Approximate values: calculated results with some random noise added.

Turning to N on O's site next to W on Hf's site in HfZrO4 (Pc, an ordered alloy) (remark: a level of N_O–W_Hf may be missing), the approximate r2SCAN lowest energy found relative to the nearest pair (charge +1, 3.55 Å apart) amounts to 1.49 eV.
At the approximate r2SCAN level, the lowest energy found relative to the nearest pair (charge +1, 4.77 Å apart) for a Cl–O defect pair (Cl_S–O_S) in 2H-MoS2 is about 0.4 eV.
In the approximate r2SCAN description of F on O's site next to La on Sr's site in tetragonal SrTiO3 (I4/mcm) (remark: sensitive to the host's soft mode; the perfect host can distort, which the reference lacks), the lowest energy found relative to the nearest pair (charge +2, 4.79 Å apart) is -0.03 eV.
Question: For a N–Ti defect pair (N_O–Ti_Mg) in periclase (MgO), what is the lowest energy found relative to the nearest pair (charge +1, 4.7 Å apart) in approximate r2SCAN? Answer: about 1.38 eV.
Within the approximate r2SCAN approximation, the lowest energy found relative to the nearest pair (charge 0, 3.98 Å apart) for a F–Nb defect pair (F_S–Nb_Mo) in 2H-MoS2 (No. 194) takes the value about 0.46 eV.
Approximate r2SCAN puts the lowest energy found relative to the nearest pair (charge +2, 4.93 Å apart) for a F–F defect pair (F_O–F_O) in rhombohedral LaAlO3 (No. 167) at about -0.3 eV.
The lowest energy found relative to the nearest pair (charge +3, 3.64 Å apart) for an Al–vacancy defect pair (Al_Mg–V_O) in MgO (No. 225), according to approximate r2SCAN, is -0.07 eV.
Within the approximate r2SCAN approximation, the lowest energy found relative to the nearest pair (charge 0, 4.37 Å apart) for a C–Hf defect pair (C_N–Hf_Al) in wurtzite AlN takes the value about 0.47 eV.
Note on a Mg–S defect pair (Mg_Zn–S_O) in zincite (ZnO): lowest energy found relative to the nearest pair (charge 0, 3.79 Å apart) with approximate r2SCAN is -0.23 eV.
The approximate r2SCAN lowest energy found relative to the nearest pair (charge +2, 3.85 Å apart) for a Si–Ti defect pair (Si_Al–Ti_Al) in alpha-Al2O3 is -0.18 eV.
With exchange and correlation described by approximate r2SCAN, the lowest energy found relative to the nearest pair (charge 0, 4.77 Å apart) for a F–La defect pair (F_O–La_Hf) in monoclinic HfO2 is about 0.13 eV.
The short answer is that the approximate r2SCAN lowest energy found relative to the nearest pair (charge +1, 4.5 Å apart) for a C–F defect pair (C_N–F_N) in wurtzite GaN is 0.45 eV.
Within the approximate r2SCAN approximation, the lowest energy found relative to the nearest pair (charge 0, 3.23 Å apart) for Cl on O's site next to Cu on Zn's site in wurtzite ZnO (P63mc) takes the value about 0.4 eV.
Result for Al on Y's site next to N on O's site in cubic Y2O3 (Ia-3), approximate r2SCAN level, lowest energy found relative to the nearest pair (charge -1, 4.0 Å apart): 0.28 eV.
Here the lowest energy found relative to the nearest pair (charge -3, 4.24 Å apart) for Mg on Hf's site next to N on O's site in monoclinic HfO2 (P21/c) is given by approximate r2SCAN as about -0.23 eV.
The lowest energy found relative to the nearest pair (charge +2, 4.77 Å apart) for a Cl–Cl defect pair (Cl_S–Cl_S) in molybdenite (MoS2) (No. 194) (remark: Cl_S–Cl_S(+2) has its parts in two layers), according to approximate r2SCAN, is about 0.1 eV.
We consider a Sc–vacancy defect pair (Sc_Hf–V_O) in monoclinic HfO2, for which the approximate r2SCAN lowest energy found relative to the nearest pair (charge +1, 3.92 Å apart) is 0.47 eV.
Note on a Sc–vacancy defect pair (Sc_Zr–V_O) in monoclinic ZrO2: lowest energy found relative to the nearest pair (charge +1, 3.96 Å apart) with approximate r2SCAN is about 0.5 eV.
